Machine-learning estimates, not calculations

Bi2O2Se(112) (I4/mmm)/AgScO2(0001) (R-3m) junction; ML-estimated r2SCAN+rVV10; interface separation energy 1.55 J m-2
P213 CoSi(100) on P63/mmc Tm(0001); ML-estimated r2SCAN+rVV10; interface separation energy 3.96 J m-2
SiC2N4(100) (Pn-3m)/LiI(100) (Fm-3m) junction; ML-estimated r2SCAN+rVV10; interface separation energy 0.34 J m-2
Cmcm HfGe2(010) on I4/mcm Cr5B3(101); ML-estimated r2SCAN+rVV10; interface separation energy 4.1 J m-2
CsPbBr3(010) (Pnma)/PtP2(110) (Pa-3) junction; ML-estimated r2SCAN+rVV10; interface separation energy 0.6 J m-2
Ag(111) (Fm-3m)/CaCrO4(110) (I4_1/amd) junction; ML-estimated r2SCAN+rVV10 (remark: this method failed a lab check: work of separation); interface separation energy 0.6 J m-2
Mo3Ga(110) (Pm-3n)/NbN(10-10) (P-6m2) junction; ML-estimated r2SCAN+rVV10; interface separation energy 3.46 J m-2
Mo5Ge3(101) (I4/mcm)/Al(111) (Fm-3m) junction; ML-estimated r2SCAN+rVV10; interface separation energy 3.01 J m-2
C2/m Ni3Sn4(001) on P4/mmm MnGa(001); ML-estimated r2SCAN+rVV10; interface separation energy 3.39 J m-2
Y(0001)/LaAlO3(11−20); ML-estimated r2SCAN+rVV10 (remark: this method failed a lab check: a work of adhesion's change between two substrates); work of interfacial separation per unit area 2.33 J m-2
Pnnm PtGe2(010) on P-3m1 BaMg2Sb2(10-11); ML-estimated r2SCAN+rVV10 (remark: this method failed a lab check: work of separation); interface separation energy 0.86 J m-2
BaNbO3(110) (Pm-3m)/BiInO3(010) (Pna2_1) junction; ML-estimated r2SCAN+rVV10 (remark: this method failed a lab check: work of separation); interface separation energy 2.59 J m-2